Surrogate-model predictions

We ran ML-estimated HSE06 on the O-on-P substitution paired with the K_Ga substitutional defect at nearest-neighbour distance in zinc-blende GaP (F-43m) (remark: shallow levels aren't counted) and found that its thermodynamic charge transition level (+1/0) from the valence band is 0.24 eV.
We ran surrogate HSE06 on Na at a site normally held by Ge paired with the Ta-on-Ge substitution at nearest-neighbour distance in rutile GeO2 (remark: shallow levels aren't counted) and found that its location of ε(+2/+1) above the valence band edge is 0.12 eV.
We ran surrogate hybrid DFT (HSE06) on the Hf vacancy complexed with vanadium at an interstitial site in baddeleyite-type HfO2 (remark: shallow levels aren't counted) and found that its ε(+/−) − Ev is 1.72 eV.
We ran surrogate HSE06 on a nitrogen atom occupying an oxygen site next to a potassium atom at an interstitial site in MgO (Fm-3m) (remark: shallow levels aren't counted) and found that its thermodynamic charge transition level (+1/0) from the valence band is 1.94 eV.
We ran ML-estimated HSE06 on Li at a site normally held by Zr in the first coordination shell of interstitial O in monoclinic ZrO2 (remark: shallow levels aren't counted) and found that its E(+1/0) − E_VBM is 1.19 eV.
When one W atom in place of a host Al atom immediately neighbouring substitutional Li on the Al site in wurtzite AlN is calculated with ML-predicted HSE06 (remark: shallow levels aren't counted), the transition level above valence band (-1/-2) is 4.95 eV.
When Mo on the Zn sublattice with one Na atom in place of a host Zn atom as its nearest neighbour in wurtzite ZnO (P63mc) is calculated with ML-predicted HSE06 (remark: shallow levels aren't counted), the position of the +1/0 level above the VBM is 2.32 eV.
When Sn on Al's site next to interstitial Cu in α-Al2O3 is calculated with surrogate HSE06 (remark: shallow levels aren't counted), the ε(0/-2) referenced to the valence band edge is 7.39 eV.
We ran ML-HSE06 on iodine at a fluorine site beside gallium substituting for calcium in cubic CaF2 (remark: shallow levels aren't counted) and found that its ε(+3/+2) referenced to the valence band edge is 1.45 eV.
We ran ML-HSE06 on a complex of Ge at a site normally held by Zn and a single Ti atom replacing Zn at nearest-neighbour separation in zinc-blende ZnS (F-43m) (remark: shallow levels aren't counted) and found that its ε(0/-1) referenced to the valence band edge is 3.34 eV.
When the nearest-neighbour configuration of substitutional Be on the Ti site and N at an interstitial site in anatase TiO2 is calculated with estimated HSE06 (remark: shallow levels aren't counted), the thermodynamic charge transition level (-1/-2) from the valence band is 2.83 eV.
We ran ML-predicted HSE06 on lutetium substituting for hafnium paired with titanium on the hafnium site in zircon-type HfSiO4 (remark: shallow levels aren't counted) and found that its ε(+1/0) referenced to the valence band edge is 0.02 eV.
When Na on the La site beside C substituting for O in hexagonal La2O3 is calculated with ML-HSE06 (remark: shallow levels aren't counted), the ε(0/-2) − E_V is 3.48 eV.
We ran ML-predicted HSE06 on a Be interstitial next to an extra, interstitial O atom in bixbyite In2O3 (remark: shallow levels aren't counted) and found that its +2/0 charge-state transition energy above the VBM is 1.44 eV.
We ran estimated HSE06 on silicon at a tungsten site beside molybdenum replacing a tungsten atom in 2H-WS2 (P63/mmc) (remark: shallow levels aren't counted) and found that its 0/-1 level, VBM-referenced is 0.3 eV.
We ran estimated HSE06 on the nearest-neighbour configuration of the N_O substitutional defect and a vacant Hf site in HfZrO4 (Pc) (an ordered alloy) (remark: shallow levels aren't counted) and found that its (-1/-2) level measured from the valence band maximum is 2.91 eV.
We ran ML-predicted HSE06 on B on In's site next to interstitial Mn in cubic InP (F-43m) (remark: shallow levels aren't counted) and found that its +1/0 thermodynamic level (from VBM) is 1.11 eV.
We ran ML-predicted HSE06 on the Ga_Sn-Zr_Sn pair in romarchite (SnO) (remark: shallow levels aren't counted) and found that its +1/0 level relative to the VBM is 0.15 eV.
When the Be_Si-N_C pair in 3C-SiC is calculated with ML-HSE06 (remark: shallow levels aren't counted), the ε(0/-1) referenced to the valence band edge is 0.6 eV.
We ran surrogate HSE06 on a complex of a Li atom occupying a Mo site and substitutional Nb on the Mo sublattice in 2H-MoS2 (P63/mmc) (remark: shallow levels aren't counted) and found that its ε(-1/-2) − E_V is 0.67 eV.
When a nearest-neighbor pair of an extra, interstitial hydrogen atom and a tantalum atom occupying a gallium site in crystalline InGaZnO4, with Ga and Zn ordered in rows is calculated with ML-estimated HSE06 (remark: shallow levels aren't counted), the thermodynamic charge transition level (+3/+1) from the valence band is 2.92 eV.
We ran estimated HSE06 on a tin atom occupying a gallium site paired with a chromium atom at an interstitial site in wurtzite GaN (P63mc) (remark: shallow levels aren't counted) and found that its E(+3/+2) − E_VBM is 1.1 eV.
We ran ML-predicted HSE06 on one Au atom in place of a host Ge atom next to the B_Si substitutional defect in SiGe, ordered as zinc blende (the real alloy is random) (remark: shallow levels aren't counted) and found that its ε(+1/0) − E_V is 0.05 eV.
We ran ML-estimated HSE06 on a single As atom replacing B immediately neighbouring one Ge atom in place of a host B atom in h-BN (P63/mmc) (remark: shallow levels aren't counted) and found that its transition level above valence band (0/-1) is 3.63 eV.
When substitutional S on the O site paired with vanadium in an interstitial position in copper(I) oxide (Pn$\bar{3}$m, #224) is calculated with ML-estimated HSE06 hybrid DFT (remark: shallow levels aren't counted), the transition level ε(+1/0) measured from the VBM is 1.57 eV.
When zirconium in place of one silicon atom paired with an iron interstitial in α-quartz SiO2 is calculated with ML-estimated HSE06 (remark: shallow levels aren't counted), the position of the 0/-1 level above the VBM is 7.4 eV.
We ran surrogate HSE06 on Cu at an interstitial site next to the Fe interstitial in Ge-I (remark: shallow levels aren't counted) and found that its transition level above valence band (+2/+1) is 0.19 eV.
We ran surrogate HSE06 on a nearest-neighbor pair of interstitial chlorine and calcium at a tungsten site in bulk 2H-WSe2 (remark: shallow levels aren't counted) and found that its thermodynamic charge transition level (-1/-2) from the valence band is 1.09 eV.
We ran ML-predicted HSE06 on the nearest-neighbour configuration of the Be-on-C substitution and Be occupying one C site in C (Fd-3m) (remark: shallow levels aren't counted) and found that its (-2/-3) level measured from the valence band maximum is 4.95 eV.
When the Nb_Ga-V_As pair in zinc-blende GaAs is calculated with estimated HSE06 (remark: shallow levels aren't counted), the position of the +1/0 level above the VBM is 0.65 eV.
When the complex formed by a vanadium interstitial and molybdenum substituting for strontium in antiferrodistortive TiSrO<sub>3</sub> is calculated with surrogate HSE (remark: shallow levels aren't counted), the transition level above valence band (+3/+2) is 2.46 eV.
When the Al_In substitutional defect as a nearest neighbour of Mo occupying one In site in In0.5Ga0.5As, with In and Ga in alternate (001) planes (the real alloy is mostly random) is calculated with surrogate HSE06 (remark: shallow levels aren't counted), the E(+1/0) − E_VBM is 0.54 eV.